Q: What does ML-r²SCAN+rVV10 give for Sr8SnBi5 [I-4]?
A: The states at Fermi level is 0.416 per eV per atom.

Q: What does ML-r2SCAN give for ZrMo₆Pt₆ [P6/mmm, no. 191]?
A: The Debye temperature is 385 K.

Task: estimate the ML-r²SCAN+rVV10 result for KIn3Te5 [P213].
Answer: hole density of states mass 2.71 m_e

Task: estimate the ML-r2SCAN result for Y₂CrNi₃B₁₀ [P4̄2m, no. 111].
Answer: highest plasma frequency 2.63 eV